These calculated values have been blurred a little, so none is exact

| crystal | case | theory | 0/-1 charge-state transition energy above the VBM [eV] |
|---|---|---|---|
| monoclinic HfO2 | substitutional Ti on the Hf site as a nearest neighbour of substitutional Sn on the Hf site | approximate HSE06 | 3.62 |